Machine-learning estimates, not calculations

crystal & method & work of interfacial separation [J/m^2] \\
\hline
CoB(210)/Li(100) interface & estimated r²SCAN+rVV10 & 2.44 \\
P63/mmc Mo2GaC(0001) on Fddd TiGe2(111) & estimated r²SCAN+rVV10 & 3.85 \\